None of the values below was calculated or measured; each is a machine-learned estimate of what the named method would yield. Some random noise has been added.

What does surrogate r2SCAN meta-GGA give for the dopant segregation energy (positive if the dopant prefers the semiconductor interior to every interface site) of vanadium at an interstitial site at the buried interface of a-HfO1.22N0.52-covered SiGe(001) (remark: an idealized interface; a learned potential made the glass)? about -1.6 eV.
With the surrogate r2SCAN meta-GGA functional, the bulk-to-interface segregation energy for one Cr atom in an interstitial position at the Ge(001) face beneath a layer of CaSi (CrB type) (remark: an idealized interface) works out to -1.60 eV.
The surrogate r2SCAN meta-GGA functional places the minimum segregation energy (interface minus semiconductor interior, at the most favourable site) for the Zr_i defect at the plane of contact between a-Al0.9Mg0.1O1.45 and SiGe(001) (remark: an idealized interface; a learned potential made the glass) at about -3.7 eV.
Method: surrogate r2SCAN meta-GGA; property: segregation energy per atom (most stable interface position minus a position inside the semiconductor); structure: Os on Si(110) with a single Sb atom replacing Si at the interface (remark: an idealized interface); value: -0.4 eV.
Note that the surrogate r2SCAN meta-GGA interface segregation energy (lowest-energy interface site minus semiconductor bulk site) for the Ga-on-Si substitution at the junction of Rh2Si and Si(111) (remark: an idealized interface) is -1.0 eV.
Surrogate r2SCAN meta-GGA | one Ag atom in an interstitial position where Y5Ge3 (Mn5Si3 type) meets Si(001) (remark: an idealized interface) | segregation energy (energy change on moving the dopant from inside the semiconductor to its most stable interface site) | -3.4 eV
Based on surrogate r2SCAN meta-GGA, the segregation energy (minimum dopant energy over interface sites minus its energy within the semiconductor) for a single Au interstitial at the SiGe(001) face beneath a layer of Pd3Pb (relaxed from COD 1538795) (remark: an idealized interface) is estimated at about -2.7 eV.
Within surrogate r2SCAN meta-GGA, the best-site segregation energy for the Sc2Pt/Si(110) interface with Be on the Si sublattice (remark: an idealized interface) comes to -2.1 eV.
For interstitial Cu at an interface site in the Hf5Ga3/SiGe(110) stack (remark: an idealized interface), we find the surrogate r2SCAN meta-GGA segregation energy (dopant energy at the best interface site minus that inside the semiconductor) to be about -1.5 eV.
